Machine-learning estimates, not calculations

surrogate r2SCAN+rVV10 run on Ir2Si (100) [Pnma] on a Cu3Al (001) [Pmmn] substrate finished: work of separation = 3.92 J/m²
surrogate r2SCAN+rVV10 run on Sn (100) on top of polar orthorhombic hafnia-type ZrO2 (100) (remark: this method failed a lab check: a work of adhesion's change between two substrates) finished: work of separation = 0.48 J/m²